# Approximate values from a learned model for possibly hypothetical materials (not simulated directly)

amorphous Na53Ni47 oxide was studied in ML-r2SCAN with HSE06's shift (remark: a learned potential made the glass; this method failed a lab check), where its predicted Tauc gap equals 3.37 eV. AgCdAlTeSe2 (space group C2221) was studied in ML-HSE06+D3, where its predicted band gap equals 1.83 eV.